Machine-learning estimates, not calculations

surrogate r2SCAN+rVV10 run on P63/mmc Ti3AlC2(0001) on P63/mmc Zn(0001) finished: work per unit area to separate the interface into two free surfaces = 3.16 J/m²
surrogate r2SCAN+rVV10 run on Fm-3m Ac(111) on C2/m CuAl(001) finished: work per unit area to separate the interface into two free surfaces = 2.65 J/m²
surrogate r2SCAN+rVV10 run on P21/c Pd7Se2(001) on Pnma PdSi(011) finished: work per unit area to separate the interface into two free surfaces = 2.9 J/m²
surrogate r2SCAN+rVV10 run on FeRh(100) (Pm-3m)/Ti3SiC2(0001) (P63/mmc) finished: work per unit area to separate the interface into two free surfaces = 4.35 J/m²
surrogate r2SCAN+rVV10 run on Fm-3m ScB12(110) on Pnma YAlO3(100) (remark: this method failed a lab check: work of separation) finished: work per unit area to separate the interface into two free surfaces = 2.42 J/m²
surrogate r2SCAN+rVV10 run on CuAl(001) (C2/m)/ZrSi(010) (Cmcm) finished: work per unit area to separate the interface into two free surfaces = 2.82 J/m²
surrogate r2SCAN+rVV10 run on Ti3AlN(100) (Pm-3m)/CdS(110) (F-43m) (remark: this method failed a lab check: work of separation) finished: work per unit area to separate the interface into two free surfaces = 1.78 J/m²
surrogate r2SCAN+rVV10 run on Pd(110) (Fm-3m)/Cr3C2(100) (Pnma) finished: work per unit area to separate the interface into two free surfaces = 4.71 J/m²